Predictions of a model fitted to DFT for known or invented materials

[ML-r2SCAN meta-GGA] Mo7In3HoO25F4 (space group P21): shear elastic modulus = 32.0 GPa
[ML-r2SCAN meta-GGA] Ag3NSO3 (space group R3c): hole eff. mass = 1.91 m0
[ML-r2SCAN+rVV10 with HSE06 band edges] Ru(10-10)/single-layer MoSSe (S side down) junction (remark: this method failed a lab check): electron injection barrier = 0.71 eV
[ML-r2SCAN+U+rVV10] Mn2Mg2RbKCl10 (space group R-3m): CBM effective mass = 4.2 m0